ML-HSE06 predicts that SiNi3As2P8N4 (I41md) has an estimated band gap of 0.09 eV.
ML-HSE06 predicts that Al1 Cd1 Cs2 F10 Sb1 (P2₁, no. 4) has an estimated band gap of 5.84 eV.
ML-G0W0 with spin-orbit coupling predicts that Al6 F2 I1 O14 Sb1 (C2/m, no. 12) has an estimated band gap of 4.45 eV.
ML-HSE06 predicts that GdCr2SbO6 (P3m1) has an estimated band gap of 3.07 eV.
ML-HSE06 predicts that BaMoCoP2 (I-4m2) has an estimated band gap of 0.00 eV.
ML-HSE06 predicts that Sr8Hf3Sb4O24 (I4/mmm) has an estimated band gap of 5.17 eV.
ML-HSE06 predicts that O15 Ta6 Y2 Zn2 (P4̄2₁m, no. 113) has an estimated band gap of 1.31 eV.
ML-HSE06 predicts that Ac3 Li5 S8 (R3̄m, no. 166) has an estimated band gap of 1.86 eV.